Surrogate-model predictions for known or invented materials

When VPd2Ge (P21/m) is calculated with ML-r2SCAN, the estimated band gap is 0.00 eV.

When Ba6RuRh (I4/mmm) is calculated with ML-r2SCAN, the plasma energy is 2.26 eV.

When interstitial Sr in Sr2PtO4 (I4/mmm) (in the growth that favours it most) is calculated with ML-r²SCAN with HSE06 band edges (remark: further charges may be stable), the E_form (EF at midgap) is 4.86 eV.

We ran ML-r2SCAN on Nb5Co(111) surface (Cmmm) and found that its surface energy is 2.54 J m⁻².

When Zr2VMg3 (Pmmm) is calculated with ML-PBEsol, the shear modulus of elasticity is 32.9 GPa.

When amorphous Al74Ba26 oxide is calculated with ML-r2SCAN (remark: a learned potential made the glass), the static relative permittivity is 10.0.

We ran ML-r2SCAN on CdAl2S4 (I-4) and found that its static relative permittivity is 7.6.

When RuBeC (P6_3/mmc) is calculated with ML-r2SCAN, the ρ(300 K) is 26.3 μΩ·cm.

When AlAs0.5625Sb0.4375/GaAs0.625Sb0.375, (001) orientation, at the in-plane lattice constant of GaSb is calculated with ML-HSE06 with spin–orbit coupling (remark: this method failed a lab check), the conduction band step from AlAs0.5625Sb0.4375 to GaAs0.625Sb0.375 is -0.62 eV.

We ran ML-r²SCAN+rVV10 on CsRbPdGe2(105) surface (I4mm) and found that its surface energy is 0.35 J m⁻².

When Pt(111) on B-ended ScB2(11−21) (aluminium diboride structure) is calculated with ML-r²SCAN+rVV10 (remark: this method failed a lab check), the interfacial work of separation is 4.60 J m⁻².

When InAlP2(001) contacted by NbB is calculated with ML-r²SCAN with HSE06 band edges (remark: this method failed a lab check), the n-SBH is 1.11 eV.

We ran ML-r2SCAN on V8YCr2(20-1) surface (C2/m) and found that its surface energy is 2.02 J m⁻².

When La3In2Ga (Pmm2) is calculated with ML-r2SCAN, the estimated band gap is 0.00 eV.

When ErFe3Ge2 (P6/mmm) is calculated with ML-r²SCAN, from the Fermi surface, the mean plasma frequency is 1.86 eV.

When amorphous gallium-arsenic-sulfur (14 at.% Ga, 7 at.% As and 79 at.% S) is calculated with ML-HSE06 (remark: a learned potential made the glass), the estimated band gap Eg excluding band-tail states is 2.36 eV.